ML estimates for known or invented materials (not calculations)

amorphous Pb93Nb7 oxide; ML-DFT-r2SCAN (remark: a learned potential made the glass); static relative permittivity ε$_{r}$: 20.2
Cu$_{3}$TaS$_{4}$(100) [P$\bar{4}$3m]/MoS$_{2}$(0001) [R3m] interface, fit 2; ML-r²SCAN+rVV10 with HSE06 band edges; valence band offset (Cu$_{3}$TaS$_{4}$ relative to MoS$_{2}$): 0.24 eV
Nb$_{3}$Te/3C-SiC(100); ML-r²SCAN with HSE06 band edges (remark: this method failed a lab check); Schottky barrier to the conduction band: 0.39 eV
amorphous Zr62Ti38 oxide; ML-r²SCAN+rVV10 (remark: a learned potential made the glass); dens.: 4.96 g/cm³
Y in the Co matrix (T = 450 K); ML-DFT-r2SCAN; grain boundary segregation free energy: -1.52 eV
monoclinic Tl$_{2}$Sc$_{5}$Te$_{2}$ (Pm); ML-r²SCAN+rVV10; bulk modulus B$_{0}$: 68 GPa
melt-quenched amorphous Se$_{0.53}$Si$_{0.27}$Sb$_{0.2}$; ML-r²SCAN+rVV10 (remark: a learned potential made the glass); E: 17.5 GPa
orthorhombic MnMoTa$_{2}$ (Pmma), (011) surface plane; ML-DFT-r2SCAN; electron work function: 3.92 eV
TiN(100) [Fm$\bar{3}$m]/ScTaO$_{4}$(110) [P2/c], fit 2; ML-r²SCAN+rVV10 with HSE06 band edges (remark: this method failed a lab check); Schottky barrier to the conduction band: 1.20 eV
tetragonal AlBe$_{2}$P$_{5}$ (I$\bar{4}$), (114) surface plane; an ML model of the study of adsorption in HSE06+D4 (starting from r²SCAN+rVV10's structures); energy change on oxygen adsorption using the HSE06 hybrid functional with Grimme's D4 dispersion: -0.73 eV
melt-quenched amorphous silicon tantalum oxynitride (Si$_{0.52}$Ta$_{0.48}$O$_{1.86}$N$_{0.254}$); an ML model of a learned potential; dens.: 4.66 g/cm³
Mg(10$\bar{1}$0) [P6$_{3}$/mmc]/YPO$_{4}$(100) [I4$_{1}$/amd] interface; ML-r²SCAN+rVV10 (remark: this method failed a lab check); work of separation per unit area: 0.73 J m⁻²